Surrogate-model predictions for possibly hypothetical materials

arsenene monolayer/Pb(111)
functional: ML-r²SCAN+rVV10
work of separation without relaxation: 0.41 J/m^2

melt-quenched amorphous W0.64Zr0.23Y0.13O0.57N1.34
functional: ML-r²SCAN with HSE06's shift
remark: a learned potential made the glass; this method failed a lab check
predicted band gap energy by the Tauc method: 2.80 eV

(001) Sr2Ca4Zn3Sb3N3 surface (space group P4/mmm)
functional: an ML model of the study of adsorption in HSE06 (starting from r²SCAN's structures)
ΔE_O* (HSE06): 0.50 eV

F dissolved in Ti at 450 K
functional: ML-DFT (r2SCAN)
grain boundary segregation free energy: -0.21 eV

TiHf6Ga6 (space group F-43m)
functional: ML-DFT (r2SCAN)
modulus of rigidity (G): 68 GPa

film of Ni(111) on Ti-terminated Ti3SiC2(0001)
functional: ML-r²SCAN+rVV10
remark: this method failed a lab check
interfacial cleavage energy: 5.30 J/m^2

(230) trirubidium phosphate surface (space group Pmn21)
functional: ML-r²SCAN+rVV10
specific surface energy: 0.38 J/m^2

K2NaNbO4 (space group I-4)
functional: ML-DFT (r2SCAN)
high-frequency relative permittivity: 2.57

(110) GaInSb2 surface (space group P21)
functional: an ML model of the study of adsorption in HSE06+D4 (starting from r²SCAN's structures)
hydrogen adsorption energy E_ads at the HSE06-D4 level: 0.49 eV

Ni2In2O7 (space group Fd-3m)
functional: ML-r²SCAN+U
bulk elastic modulus: 226 GPa

Sc2SeSF2 (space group P4mm), at 300 K
functional: ML-DFT (r2SCAN)
κL (isotopically pure): 4.7 W m-1 K-1

BaCa(SO4)2 (space group P21)
functional: ML-hybrid DFT (HSE06)
predicted band gap: 7.75 eV

Na4NpTa3N8 (space group P2)
functional: ML-DFT (r2SCAN)
average electron effective mass: 2.8 m0

(11-20) Tb2TmI9O27 surface (space group P31)
functional: ML-DFT (r2SCAN)
specific surface energy: 0.49 J/m^2

La3PtN (space group Cmcm)
functional: ML-DFT (r2SCAN)
modulus of rigidity (G): 20.4 GPa

SrBeSn (space group P-62m)
functional: ML-DFT (r2SCAN)
predicted band gap: 0.00 eV